Estimates only: a machine-learned model predicted what each named method would give, and no value below is a calculation or measurement. Some random noise has been added.

Within the estimated HSE06 approximation, the pair binding energy (energy of the isolated neutral defects minus that of the neutral pair) for Sr occupying one Al site adjacent to a vacancy left by a missing O atom in θ-Al2O3 takes the value 5.78 eV.
At the estimated HSE06 level, the neutral binding energy (referenced to the two isolated neutral defects, positive if pairing is favoured) for interstitial Au immediately neighbouring the Pd_i defect in Sc2O3 (Ia-3) is about 3.06 eV.
In the case of a vacant Se site next to a single Y atom replacing Mo in monolayer MoSe2, the pair binding strength (energy by which the neutral pair lies below its separate neutral constituents) from estimated HSE06 is 1.6 eV.
Estimated binding energy (energy released when two neutral defects form a neutral pair) for the nearest-neighbour configuration of H at an interstitial site and one Si atom in place of a host S atom in WS2 (P63/mmc) (estimated HSE06): 2.36 eV.
At the estimated HSE06 level, the pairing energy (isolated neutral defects minus neutral pair, positive if bound) for an added Mn atom on top of the layer immediately neighbouring a single Mn adatom in monolayer WS2 is about 3.1 eV.
The estimated HSE06 number for the defect-pair binding energy of the nearest-neighbour configuration of Zn at an interstitial site and a single Sb atom replacing Ga in InGaAs2 (P-4m2) (remark: all defects neutral) is about 0.5 eV.
Within the estimated HSE06 approximation, the pairing energy (isolated neutral defects minus neutral pair, positive if bound) for the first-neighbour pair formed by P occupying one Te site and F substituting for Te in ZnTe takes the value 2.2 eV.
At the estimated HSE06 level, the neutral-state binding energy for P substituting for In in the first coordination shell of a single Au interstitial in In0.5Ga0.5As, with In and Ga in alternate (001) planes (the real alloy is mostly random) is 0.6 eV.
Property: pair stabilization energy (energy saved by combining two neutral defects into a neutral complex); system: anatase TiO2 containing substitutional Zr on the Ti site and one Si atom in place of a host Ti atom as nearest neighbours; estimated HSE06 value: 0.02 eV.
With exchange and correlation described by estimated HSE06, the neutral binding energy (referenced to the two isolated neutral defects, positive if pairing is favoured) for the nearest-neighbour pair of Ca at a site normally held by Si and substitutional P on the O site in Si2N2O is about 1.6 eV.
What does estimated HSE06 give for the pair binding energy (energy of the isolated neutral defects minus that of the neutral pair) of S occupying one O site and one C atom in place of a host O atom in adjacent positions in the wurtzite BeO lattice? about 1.6 eV.
